Machine-learning estimates, not calculations

compound  system  method  result
4H-SiC  complex of substitutional Ge on the C sublattice and a F_i interstitial  estimated HSE06  binding energy (positive if they attract) (between neutral defects) 1.3 eV
baddeleyite-type HfO2  Mn interstitial beside substitutional O on the Hf sublattice  surrogate HSE06  pair binding energy at total charge -4 2.53 eV